Rough figures, taken from calculations and perturbed at random

{"compound": "α-alumina", "system": "Ca–Zr complex (Ca_Al–Zr_Al)", "method": "approximate HSE", "association energy (Ca_Al¹⁺ + Zr_Al¹⁺ → (Ca_Al–Zr_Al)²⁺, positive if bound) [eV]": 0.03}
{"compound": "ZrO₂ (zirconia)", "space_group": "P2₁/c", "system": "diffusion of interstitial H, monoclinic, 1+ charge state", "method": "approximate HSE", "migration energy for two-dimensional diffusion in the (1 0 0) plane [eV]": 0.14}
{"compound": "rhombohedral lanthanum aluminate", "system": "N–vacancy complex (N_O–V_La)", "method": "approximate HSE", "triple donor level (2+/3+) above Ev [eV]": 0.36}
{"compound": "4H-silicon carbide", "system": "F–vacancy complex (F_C–V_C)", "method": "approximate HSE", "association energy (F_C¹⁺ + V_C¹⁻ → (F_C–V_C)⁰, positive if bound) [eV]": 2.25}